These calculated values have been blurred a little, so none is exact.

For the n-type Schottky barrier of Bi(0001) on La2O3(0001) (A-type sesquioxide structure), approximate r2SCAN+rVV10 with HSE06 band edges yields 2.52 eV.
In the case of Y2C on a 6H-SiC(0001) substrate (remark: this method failed its lab check), the n-type Schottky barrier from approximate r2SCAN with HSE06 band edges is -0.08 eV.
The approximate r2SCAN with HSE06 band edges n-type Schottky barrier for ScNi2Ga on an α-Ga2O3(0001) substrate (remark: this method failed its lab check) is about 0.5 eV.
As for Nb5Si3 on a Si(001) substrate, with Ga segregation (remark: this method failed its lab check), the n-type Schottky barrier with approximate r2SCAN with HSE06 band edges comes out at about -0.2 eV.
The short answer is that the approximate r2SCAN+rVV10 with HSE06 band edges n-type Schottky barrier for Pm-3m RuAl(100) on P63/mmc InSe(0001) (remark: this method failed a lab check: a barrier's change between two metals on one substrate) is about 0.7 eV.
If approximate r2SCAN+rVV10 with HSE06 band edges is used for the Pb(001)/CaF2(110) interface, the resulting n-type Schottky barrier is 4.9 eV.
We consider Tm on a β-Ga2O3(010) substrate (remark: this method failed its lab check; 4f levels left out), for which the approximate r2SCAN with HSE06 band edges n-type Schottky barrier is about 0.1 eV.
For Tl on CdZnTe2(001) (remark: this method failed a lab check: a barrier's change between two contacts on one III–V crystal; this method failed a lab check: a barrier's change between two nitrides or other such compounds on Si or Ge), the n-type Schottky barrier at the approximate r2SCAN with HSE06 band edges level of theory is about 0.43 eV.
[approximate r2SCAN+rVV10 with HSE06 band edges] The n-type Schottky barrier for Nb(110) on MgTiO3(0001) (ilmenite structure) is about 0.65 eV.
For monolayer ZrS2 on TiS2 (remark: this method failed a lab check: a barrier's change between two contacts, against spectra), the n-type Schottky barrier expected from approximate r2SCAN+rVV10 with HSE06 band edges is 0.9 eV.
Turning to CoP on an AlGaN2(10-10) substrate (remark: this method failed its lab check), the approximate r2SCAN with HSE06 band edges n-type Schottky barrier amounts to about 1.05 eV.
